Neural-network predictions for materials that may not exist (not calculations):

## hexagonal Au2Ag2In2Ce2Na (P63mc), (10-10) surface plane
ML-r2SCAN meta-GGA results
work function Φ: 3.06 eV

## TiTaAl2 (I4/mmm), (112) surface
ML-r2SCAN meta-GGA results
work function Φ: 4.46 eV

## CaCuAl (Pnma), (210) surface
ML-r2SCAN meta-GGA results
work function Φ: 3.27 eV

## monoclinic intermetallic Pt5Ni3 (C2/c), (31-1) surface plane
ML-r2SCAN meta-GGA results
work function Φ: 5.25 eV

## Ta22Ga5Mo7Ru6 (Cmmm), (101) surface
ML-r2SCAN meta-GGA results
work function Φ: 4.21 eV

## monoclinic TbAlAs (terbium aluminum arsenide) (P2/m), (31-1) surface plane
ML-r2SCAN meta-GGA results
work function Φ: 3.69 eV

## Li5Be2Mo8Si12B2N32 (C2/m), (71-1) surface
ML-r²SCAN+rVV10 results
work function Φ: 4.56 eV

## cubic intermetallic Nd3Lu (Pm-3m), (211) surface plane
ML-r2SCAN meta-GGA results
work function Φ: 2.99 eV